Rough figures, taken from calculations and perturbed at random

Calculations on a nearest-neighbor pair of a vacancy on the O site and Hf at a Zr site in monoclinic ZrO2 [P21/c] with approximate HSE06 yield an energy of the 0/-1 transition above the valence band top of 4.34 eV.
With approximate HSE06, we obtain for a nearest-neighbor pair of Ga in place of one Si atom and an Au_Si substitution in diamond cubic Si [Fd-3m] a +1/0 thermodynamic level (from VBM) of 0.18 eV.
With approximate HSE06, we obtain for the nearest-neighbour configuration of Hf occupying one Al site and one O atom in an interstitial position in alpha-Al2O3 [R-3c] (remark: the host may rearrange around Hf_Al–O_i(-2); the host may rearrange around Hf_Al–O_i(-3); at or just beyond a band edge in HSE06) a E(-2/-3) − E_VBM of 8.04 eV.
Calculations on the Hf_Al-S_N pair in wurtzite AlN [P63mc] with approximate HSE06 (remark: at or just beyond a band edge in HSE06) yield a transition level above valence band (0/-1) of 5.94 eV.
Calculations on W substituting for Hf paired with Mg at a site normally held by Hf at nearest-neighbour distance in monoclinic HfO2 with approximate HSE06 yield a -1/-2 ionization level above the VBM of 3.46 eV.
Calculations on the Be_Ga-Ca_Ga pair in wurtzite GaN [P63mc] with approximate HSE06 yield a -1/-2 ionization level above the VBM of 1.74 eV.
With approximate HSE06, we obtain for C at a site normally held by O directly beside the Hf_Si substitutional defect in quartz (SiO2) [P3221] (remark: C_O–Hf_Si(+3) has rearranged away from the named sites; C_O–Hf_Si(+3) may not be converged; C_O–Hf_Si(+2) may not be converged; the host may rearrange around C_O–Hf_Si(+2); the host may rearrange around C_O–Hf_Si(+3)) a +3/+2 level relative to the VBM of 0.91 eV.